| crystal | symmetry | method | remark | result |
|---|---|---|---|---|
| rhombohedral Co$_3$Ru$_2$V$_2$ | #166 | ML-DFT-r2SCAN | - | predicted band gap 0.00 eV |
| orthorhombic CCuNi | #60 | ML-DFT-r2SCAN | - | compression modulus 201 GPa |
| hexagonal Bi$_5$InSr$_3$ | #193 | ML-DFT-r2SCAN | - | modulus of rigidity (G) 11.3 GPa |
| Hf-Y-Al-O glass (cation ratio Hf:Y:Al = 46:31:23) | - | ML-r²SCAN+rVV10 | a learned potential made the glass | Young's modulus of elasticity 137 GPa |
| orthorhombic SbSnTi | #70 | ML-DFT-HSE06 | - | predicted band gap 0.00 eV |
| triclinic Al$_4$Be$_3$O$_{17}$Si$_4$ | #2 | ML-DFT-r2SCAN | - | static relative permittivity 7.3 |
| orthorhombic FeO$_4$Rb$_5$ | #61 | ML-DFT-HSE06 | - | predicted band gap 3.06 eV |
| β-Al1.25In0.25Ga0.5O3/β-In0.25Ga1.75O3 on β-Al1.5Ga0.5O3(−201) | - | an ML model of a dielectric-dependent hybrid + spin-orbit coupling | this method failed a lab check | conduction band offset (β-In$_{0.25}$Ga$_{1.75}$O$_3$ relative to β-Al$_{1.25}$In$_{0.25}$Ga$_{0.5}$O$_3$) -0.85 eV |